Neural-network predictions for real and hypothetical materials (not simulated directly):

When amorphous Al<sub>0.8</sub>Ca<sub>0.2</sub>O<sub>1.02</sub>N<sub>0.25</sub> on top of 4H-SiC is calculated with ML-r2SCAN with hybrid band edges (remark: a learned potential made the glass; this method failed a lab check), the electron barrier is 0.60 eV. We ran an ML model of the study of a defect (r2SCAN, against HSE06's band edges, with one trapped carrier's self-interaction removed) on a Be<sub>B</sub> center in tetragonal magnesium boronitride (P4/mmm) (remark: further charges may be stable) and found that its defect's formation energy in mid-gap, under the growth that favours it is 0.29 eV.